Estimates, from a fitted model

# ML-estimated transverse velocity [km/s]
Sr2Si0.49Sn0.5Sb0.009P0.001: 2.1
OF4: 1.4
Sn3.16Ni4Sb8.84 (tin nickel antimonide): 2.3
Zn0.91Mg0.09Te: 2.0
Mg2Al6Cd2Te13 (magnesium aluminum cadmium telluride): 1.9
ScCo4P2 (scandium cobalt phosphide): 3.7
Y-Sn-Pd compound YSnPd: 2.4
F2: 1.4
Nd3PbO: 2.0
Pr0.9Y0.1B5.87 (praseodymium yttrium boride): 4.8
Cs2Co3Se4: 1.6
Ba0.42Ni4Sb5.3Sn6.7: 2.4
ZrPdSi (zirconium palladium silicide): 3.5
Mn-Fe-Bi compound MnFeBi: 1.9
Cr2CO: 4.4